Machine-learning estimates, not calculations

Q: What does ML-predicted r2SCAN+rVV10 give for cubic Ir3Ge7(100) deposited on cubic germanium(100) (remark: this method failed a lab check: work of separation)?
A: The work of interfacial separation is 2.02 J m-2.

Q: What does ML-predicted r2SCAN+rVV10 give for tetragonal iron platinum (001) deposited on orthorhombic copper diselenide (101)?
A: The work of interfacial separation is 3.3 J m-2.

Q: What does ML-predicted r2SCAN+rVV10 give for cubic LaPb3(100) deposited on tetragonal tungsten disilicide (001)?
A: The work of interfacial separation is 2.14 J m-2.

Q: What does ML-predicted r2SCAN+rVV10 give for I4/mcm Ta2Si(101) on Fm-3m BaO(100) (remark: this method failed a lab check: work of separation)?
A: The work of interfacial separation is 1.76 J m-2.

Q: What does ML-predicted r2SCAN+rVV10 give for cubic zirconium carbide (100) deposited on cubic potassium bromide (100) (remark: this method failed a lab check: work of separation)?
A: The work of interfacial separation is 0.4 J m-2.

Task: estimate the ML-predicted r2SCAN+rVV10 result for monoclinic zirconium tritelluride (001) deposited on cubic lithium sulfide (110) (remark: this method failed a lab check: work of separation).
Answer: work of interfacial separation 0.35 J m-2

Task: estimate the ML-predicted r2SCAN+rVV10 result for a magnesium(0001) coating on ilmenite-structured zinc metatitanate (0001) (remark: this method failed a lab check: a work of adhesion's change between two substrates).
Answer: work of separation (WoS) 1.37 J m-2

Q: What does ML-predicted r2SCAN+rVV10 give for orthorhombic Pd3S(111) deposited on trigonal zirconium disulfide (0001) (remark: this method failed a lab check: work of separation)?
A: The work of interfacial separation is 1.21 J m-2.

Task: estimate the ML-predicted r2SCAN+rVV10 result for orthorhombic dicalcium germanide (001) deposited on monoclinic aluminum niobate (20-1).
Answer: work of interfacial separation 0.94 J m-2

Task: estimate the ML-predicted r2SCAN+rVV10 result for orthorhombic Ir2Si(001) deposited on cubic lanthanum hafnate (110) (remark: this method failed a lab check: work of separation).
Answer: work of interfacial separation 1.17 J m-2

Task: estimate the ML-predicted r2SCAN+rVV10 result for a cobalt(0001) coating on spinel-structured zinc gallate (001) (remark: this method failed a lab check: a work of adhesion's change between two substrates).
Answer: work of separation (WoS) 1.41 J m-2

Task: estimate the ML-predicted r2SCAN+rVV10 result for Pm-3m CoAl(110) on Cmcm DyCl3(001) (remark: this method failed a lab check: work of separation).
Answer: work of interfacial separation 0.56 J m-2

Q: What does ML-predicted r2SCAN+rVV10 give for tetragonal tin(110) deposited on rhombohedral Y6WO12(11-20) (remark: this method failed a lab check: work of separation)?
A: The work of interfacial separation is 0.82 J m-2.

Task: estimate the ML-predicted r2SCAN+rVV10 result for an osmium(0001) coating on Sr-terminated cubic perovskite-structured SrVO3(001) (remark: this method has passed no lab check, and failed one on pairs that react).
Answer: work of separation (WoS) 1.25 J m-2

Q: What does ML-predicted r2SCAN+rVV10 give for cubic ScRh3(110) deposited on cubic molybdenum(110)?
A: The work of interfacial separation is 5.01 J m-2.

Task: estimate the ML-predicted r2SCAN+rVV10 result for tetragonal hafnium oxide (100) deposited on trigonal SrZn2As2(0001).
Answer: work of interfacial separation 1.27 J m-2